| compound | theory | remark | electron barrier from the first layer into the second [eV] |
|---|---|---|---|
| Hg0.625Cd0.375S/Zn0.3125Cd0.6875Se heterojunction grown on InP(001) | ML-HSE06 + spin-orbit coupling | this method failed a lab check | 0.8 |
| GaAs0.25Sb0.75/In0.75Ga0.25P heterojunction grown on In0.25Al0.75P(001) | ML-HSE06 + spin-orbit coupling | this method failed a lab check | -0.1 |
| In0.125Ga0.875As0.3125Sb0.6875/InAs0.875Sb0.125 on InP(001) | ML-HSE06 + spin-orbit coupling | this method failed a lab check | -0.7 |
| In0.25Al0.75As0.9375P0.0625/In0.125Ga0.875As0.8125P0.1875 heterojunction grown on GaAs(001) | ML-HSE06 + spin-orbit coupling | this method failed a lab check | -0.2 |
| Al0.625Ga0.375As0.625P0.375/In0.375Ga0.625As on Si0.6875Ge0.3125(001) | ML-HSE06 + spin-orbit coupling | this method failed a lab check | -0.3 |
| In0.1875Al0.125Ga0.6875As/In0.125Ga0.875As0.625P0.375 heterojunction grown on GaAs(001) | ML-HSE06 + spin-orbit coupling | this method failed a lab check | 0.1 |
| Ge0.9375Sn0.0625/Zn0.3125Mg0.6875S0.5Se0.5 heterojunction grown on Si0.34375Ge0.65625(001) | ML-HSE06 + spin-orbit coupling | this method failed a lab check | 0.3 |
| In0.25Ga0.75As/In0.25Ga0.75Sb heterojunction grown on InP(001) | ML-HSE06 + spin-orbit coupling | this method failed a lab check | 0.6 |
| In0.625Ga0.375As0.1875P0.8125/GaAs0.5Sb0.5 on InP(001) | ML-HSE06 + spin-orbit coupling | this method failed a lab check | 0.1 |
| Zn0.375Cd0.625Se/HgSe heterojunction grown on InP(110) | ML-HSE06 + spin-orbit coupling | this method failed a lab check | -1.0 |
| GaAs/GaAs0.625P0.375 on InP(001) | ML-HSE06 + spin-orbit coupling | this method failed a lab check | 0.2 |
| In0.4375Ga0.5625As0.5P0.5/In0.5625Al0.4375P on Ge(110) | ML-HSE06 + spin-orbit coupling | this method failed a lab check | 0.2 |